Output of a DFT surrogate for materials that may not exist

a tetragonal Ti4O5(100)/tetragonal CaMoO4(001) junction was studied in ML-r2SCAN+rVV10 (remark: this method failed a lab check), where its interface separation energy equals 2.1 J m-2. Within ML-r2SCAN+rVV10, P4/nmm BiOF(001) on I-42d CuGaS2(103) (remark: this method failed a lab check) is found to have an interface separation energy of 0.5 J m-2.